monoclinic La4CoTe (space group C2/c); ML-r²SCAN (remark: without LO-TO splitting); highest zone-center phonon frequency 150 cm⁻¹
Tl4Sb3AsSe8 (space group P-1), (001) surface, from the bulk band edges; ML-r2SCAN+rVV10; ionization potential 4.92 eV
triclinic Na2TbSbSe4 (space group P1), (100) surface plane; ML-r²SCAN (remark: 4f levels left out); ionization potential 5.04 eV
HfFe4Ge6 (space group P-6m2), (11-22) surface; ML-RPBE; adsorption energy of C by RPBE 2.21 eV
Al0.375Ga0.625As/zinc selenide heterostructure, strained to Zn0.5625Cd0.4375S (001); ML-HSE06+SOC (remark: this method failed a lab check); electron barrier from the first layer into the second -0.27 eV
monoclinic NdBiBr6 (space group C2); ML-r2SCAN+rVV10; hole mass 2.13 m_e
HfTiO4 (space group Cmmm), C on O's site; ML-HSE (remark: further charges may be stable); transition level above valence band (0/-1) 2.38 eV
amorphous Ti45Zr29Ni26 oxide; ML-r2SCAN with HSE06's shift (remark: a learned potential made the glass; this method failed a lab check); predicted Tauc gap 4.10 eV
Na3Dy6Ag3As4P4 (space group P1); ML-r2SCAN and r2SCAN+rVV10; static dielectric constant 24.0
Ni0.44Mo0.34B0.22 metallic glass; ML-r²SCAN (remark: a learned potential made the glass); density 8.93 g/cm³
scandium trialuminide (111)–indium tantalate (010) interface; ML-r2SCAN+rVV10 with HSE06 band edges; electron barrier 1.17 eV
orthorhombic La3BiSe6 (space group Pnnm); ML-r2SCAN+rVV10; formation energy -1.88 eV per atom
a-Hf0.61Mg0.23Ta0.16O1.85; ML-r2SCAN+rVV10 (remark: a learned potential made the glass); Young's modulus 138 GPa
tetragonal Ga4Co3As4Rh (space group P4/mmm), neutral vacant Co site (Va_Co), cobalt-rich environment; ML-r²SCAN; formation energy 0.48 eV
rhombohedral Na16Hg3Te8 (space group R-3m), La substitutional on Hg (La_Hg); ML-r2SCAN+rVV10 with HSE06 band edges (remark: further charges may be stable); transition level above valence band (+1/0) 1.63 eV
cubic Mn7V7Fe7Re4Ge14 (space group F-43m), (110) surface plane; ML-r²SCAN; work function 4.50 eV